# Predictions of a model fitted to DFT for known or invented materials (not calculations)

ML-r2SCAN+rVV10 with HSE06 band edges predicts that Cu(111) on HfSiO4(100) (zircon structure) has an electron barrier height of 2.67 eV.

ML-vdW-DF-cx predicts that Bi7As3S15 [Ama2] has an E_form of -0.29 eV atom⁻¹.

ML-r2SCAN gives Ba2SrFeN3 [#2] a conduction-band effective mass of 2.07 m0.

ML-r2SCAN with HSE06 band edges gives substitutional F on the O site (F_O) in LaV3O9 [#11] (Δμ at the growth limit of lowest defect ΔH_f) (remark: further charges may be stable) an energy of defect formation with the Fermi level at the gap centre of 0.12 eV.

ML-r2SCAN on a learned potential's paths predicts that Cu_i migration in Cu2SiTe3 [#9] (ion charge: 1, path: the easiest) has a diffusion barrier of 0.15 eV.

ML-r2SCAN predicts that Al3C2 [#71] has an E_form of -0.07 eV atom⁻¹.

ML-r2SCAN gives TaCrGe [#189] an estimated E_gap of 0.00 eV.

ML-r2SCAN predicts that InAlAs2(110) covered by LaPd5 has an interfacial energy γ of -0.13 J m⁻².

ML-r2SCAN+D3 predicts that amorphous Ge0.14Si0.18Sb0.32Te0.36 (remark: a learned potential made the glass) has an energy of formation of 0.07 eV atom⁻¹.

ML-r2SCAN+rVV10 predicts that H19C22NO3F4 [P212121] has a conduction-band effective mass of 10.4 m0.

ML-HSE06 gives RhYO3 [#73] (remark: without LO-TO splitting) a highest Γ-point phonon frequency of 654 cm⁻¹.

ML-r2SCAN+rVV10 predicts that the (001) surface of Hf3Zr3O10Te2 [P21/c] has a surface energy σ of 0.18 J m⁻².